Surrogate-model predictions (not first-principles results):

At the ML-HSE06 + SOC level, the GaAs0.8125Sb0.1875/Al0.125Ga0.875As heterojunction on InAs(001) (remark: this method failed a lab check) shows a conduction band offset ΔEc (positive if lower in GaAs0.8125Sb0.1875) of 0.09 eV.
According to ML-HSE06 + SOC, Al0.9375Ga0.0625P/GaAs on In0.25Al0.75P(110) (remark: this method failed a lab check) has a conduction band offset ΔEc (positive if lower in Al0.9375Ga0.0625P) of 0.34 eV.